Surrogate-model predictions

- AlN, Ba_Al–Fe_Al pair: ML-predicted HSE06 hybrid DFT (remark: shallow levels aren't counted) E_CBM - E(0/1−) 3.86 eV
- monoclinic HfO2 in P21/c, Al_Hf–O_i pair: surrogate HSE06 hybrid DFT (remark: shallow levels aren't counted) E_CBM - E(1+/0) 4.31 eV